Rough figures, taken from calculations and perturbed at random.

The value we adopt for the approximate DFT-HSE06 conduction-band offset (Si minus Si0.75Ge0.25) of the interface of Si on Si0.75Ge0.25(001) (remark: the alloy is an ordered stand-in) is -0.11 eV.
The entry for diffusion of the Co_Ta-V_Ta complex in WC-type TaN records the approximate DFT-r2SCAN highest saddle-point energy for solute jumps as 1.8 eV.
Based on approximate DFT-HSE06, the (+2/+1) defect level below the bottom of the conduction band for a complex of a magnesium dopant on a hafnium site and a lanthanum dopant on a zirconium site (Mg_Hf–La_Zr) in ZrHfO4 (#7, ordered alloy phase) (remark: the host may rearrange around La_Zr–Mg_Hf(+2); the host may rearrange around La_Zr–Mg_Hf(+1)) is estimated at about 4.64 eV.
Next is a tetragonal MgGeP2(001)/tetragonal AlGaAs2(001) [zincblende (100)] stack, where approximate r²SCAN+rVV10 with HSE06 band edges puts the conduction-band offset (film minus the substrate) at about -0.01 eV.
The entry for the P-on-Si defect in atomic layer 1 (site 1, next to 4 Si atoms) of the Si/amorphous Pt0.50Si0.50 junction, sample 1 records the approximate HSE06 (VASP, unrelaxed) n-SBH change as -0.38 eV.
At the approximate DFT-HSE06 level, the (0/-1) defect level above the top of the valence band for a complex of a sulfur vacancy and a carbon dopant on a sulfur site (V_S–C_S) in 2H-WS2 (#194) is 0.90 eV.
Here the ΦBp for hexagonal InGaO3(0001) covered by rhombohedral As(0001) (remark: this method failed a lab check: a barrier's change between two metals on one substrate) is given by approximate r²SCAN+rVV10 with HSE06 band edges as 3.69 eV.
Our approximate r²SCAN+rVV10 with HSE06 band edges estimate of the valence-band offset (bottom layer minus the top layer) for PbBi2Te4/SnS2 bilayer (remark: this method failed a lab check: barrier for holes) is about -1.48 eV.
